Surrogate-model predictions

compound & theory & remark & result \\
\hline
Pb (001)/LiF (001) (rock salt structure) stack & estimated r2SCAN+rVV10 & this method failed a lab check: a work of adhesion's change between two substrates & work of interfacial separation per unit area 0.2 J/m² \\
P63/mmc BaAgP(10-10) on F-43m GaSb(110) & estimated r2SCAN+rVV10 & - & interface separation energy 0.8 J/m² \\
C2/m Pt3Si(11-1) on R-3m LiRhO2(10-14) & estimated r2SCAN+rVV10 & this method failed a lab check: work of separation & interface separation energy 2.1 J/m² \\
Al (111)/N-terminated TaN (10−12) (tungsten carbide structure) stack & estimated r2SCAN+rVV10 & this method has passed no lab check, and failed one on pairs that react & work of interfacial separation per unit area 2.5 J/m² \\
trigonal IrGe4 (10-11) on top of orthorhombic Ag3Sn (001) & estimated r2SCAN+rVV10 & - & interface separation energy 1.4 J/m² \\
TiSi2 (001) (Fddd) on top of tetragonal TaO2 (100) & estimated r2SCAN+rVV10 & - & interface separation energy 1.9 J/m² \\
Fm-3m CaF2(111) on P42/mnm FeF2(001) & estimated r2SCAN+rVV10 & - & interface separation energy 0.9 J/m² \\
hexagonal NbSe2 (0001) on top of bcc Mo (100) & estimated r2SCAN+rVV10 & - & interface separation energy 2.7 J/m² \\
cubic AuZn (111) on top of hexagonal Zr (0001) & estimated r2SCAN+rVV10 & - & interface separation energy 3.4 J/m² \\
hexagonal Ti2GaC (0001) on top of orthorhombic Zr3AlN (001) & estimated r2SCAN+rVV10 & - & interface separation energy 3.6 J/m² \\
I4/mmm MoSi2(001) on I41/amd Sn(110) & estimated r2SCAN+rVV10 & - & interface separation energy 1.6 J/m² \\
rhombohedral Ba2BiSbO6 (10-14) on top of tetragonal AlInAs2 (100) [zincblende (110)] & estimated r2SCAN+rVV10 & - & interface separation energy 1.6 J/m² \\
orthorhombic InGaN2 (010) [wurtzite (10-10)] on top of tetragonal Ba4Sb2O (001) & estimated r2SCAN+rVV10 & - & interface separation energy 1.7 J/m² \\
fcc Ag (111) on top of rutile IrO2 (100) & estimated r2SCAN+rVV10 & - & interface separation energy 1.5 J/m² \\
hexagonal Mo2GaC (10-10) on top of hexagonal Zn (0001) & estimated r2SCAN+rVV10 & - & interface separation energy 1.9 J/m² \\
Fd-3m ZrW2(111) on P4/mmm CoPt(100) & estimated r2SCAN+rVV10 & - & interface separation energy 5.3 J/m² \\
monoclinic TaSe3 (10-1) on top of rhombohedral BaSiF6 (11-20) & estimated r2SCAN+rVV10 & this method failed a lab check: work of separation & interface separation energy 0.2 J/m² \\
Fm-3m Tl2PtCl6(110) on Cmc21 Sr2Nb2O7(010) & estimated r2SCAN+rVV10 & - & interface separation energy 0.2 J/m² \\
tetragonal Mo5Ge3 (100) on top of tetragonal Nb4N5 (001) & estimated r2SCAN+rVV10 & - & interface separation energy 2 J/m² \\
orthorhombic ZrTe5 (010) on top of hexagonal Tc (0001) & estimated r2SCAN+rVV10 & - & interface separation energy 1.5 J/m² \\
P6/mmm YGa2(0001) on P63/mcm Y5Ge3(0001) & estimated r2SCAN+rVV10 & - & interface separation energy 2.2 J/m² \\
rhombohedral PtTe (0001) on top of tetragonal TaTe4 (100) & estimated r2SCAN+rVV10 & - & interface separation energy 0.4 J/m² \\
Pm-3m Pd3Sn(110) on I4/mmm WSi2(110) & estimated r2SCAN+rVV10 & - & interface separation energy 3.7 J/m² \\
bcc Nb (100) on top of tetragonal InGaAs2 (112) [zincblende (110)] & estimated r2SCAN+rVV10 & this method failed a lab check: work of separation & interface separation energy 3.1 J/m² \\
hexagonal BaAgP (0001) on top of rhombohedral Fe2O3 (0001) & estimated r2SCAN+rVV10 & - & interface separation energy 1.7 J/m² \\
rhombohedral NaBiO3 (0001) on top of Ruddlesden-Popper Ca3Ti2O7 (110) & estimated r2SCAN+rVV10 & - & interface separation energy 0.7 J/m² \\
orthorhombic Rb2S3 (010) on top of monoclinic YTaO4 (001) & estimated r2SCAN+rVV10 & - & interface separation energy 0.7 J/m² \\
orthorhombic Pd2B (110) on top of cubic Nb3Ge (111) & estimated r2SCAN+rVV10 & - & interface separation energy 3.5 J/m² \\
MAX-phase V2GaC (0001) on top of tetragonal TiAl (101) & estimated r2SCAN+rVV10 & - & interface separation energy 5.2 J/m² \\
cubic HoTl (111) on top of tetragonal TiAl3 (101) & estimated r2SCAN+rVV10 & - & interface separation energy 2.6 J/m² \\
trigonal TiTe2 (0001) on top of hexagonal Tm (0001) & estimated r2SCAN+rVV10 & - & interface separation energy 2 J/m² \\
Pm-3n Mo3Ge(100) on P-3m1 MgBe2N2(0001) & estimated r2SCAN+rVV10 & this method failed a lab check: work of separation & interface separation energy 1.4 J/m² \\